{"formula": "V2C on InP(001)", "xc": "ML-r2SCAN", "interface energy [J/m²]": 0.87}
{"formula": "O-terminated diamond(001)–ScFe₂ interface", "xc": "ML-r2SCAN", "interface energy [J/m²]": -4.38}
{"formula": "ZnO(0001̄)–TiPdGe interface", "xc": "ML-r2SCAN", "interface energy [J/m²]": -1.87}
{"formula": "Re3B on Ge(111)", "xc": "ML-r2SCAN", "interface energy [J/m²]": 1.71}
{"formula": "SiGe(001)–Sc₃FeC₄ interface", "xc": "ML-r2SCAN", "interface energy [J/m²]": 0.23}
{"formula": "ZnO(0001̄)–YPt₂ interface", "xc": "ML-r2SCAN", "interface energy [J/m²]": -1.85}
{"formula": "ScPt3 on AlGaN2(0001)", "xc": "ML-r2SCAN", "interface energy [J/m²]": 1.20}
{"formula": "Pt5Ga3 on 4H-SiC(0001)", "xc": "ML-r2SCAN", "interface energy [J/m²]": 0.83}